Estimates from a network trained on simulations for possibly hypothetical materials (not simulated directly)

Ca₀.₅₂Y₀.₄₈O₀.₉₄₉N₀.₁₉₄ glass | ML-r²SCAN+rVV10 (remark: a learned potential made the glass) | Young's modulus: 85 GPa
In3GaSb4 (space group P-43m) | ML-HSEsol | low-frequency dielectric constant: 16.0
Si₀.₈₈Al₀.₁₂O₀.₉₃N₀.₆₇₃ glass | ML-r²SCAN+rVV10 (remark: a learned potential made the glass) | Young's modulus: 150 GPa
francium molybdenum oxide Fr₂Mo₂O₇ (space group P-1) | ML-r²SCAN | valence-band hole effective mass: 18.0 m_0
Zr₆₅Ta₂₁Al₁₄ glass | ML-r²SCAN (remark: a learned potential made the glass) | volumetric mass density: 7.91 g/cc
crystalline TiCa on amorphous ZrO2 with 7 O/nm² between them | ML-r²SCAN (remark: a learned potential made the glass) | unrelaxed work of separation: 3.60 J m⁻²
Ti₃HfSr₆Ba₂N₈ (space group P3m1) | ML-HSE06 | estimated E_gap: 0.00 eV
gold gallium sulfide AuGaS₂ (space group R-3m) | ML-HSE06 | estimated E_gap: 1.49 eV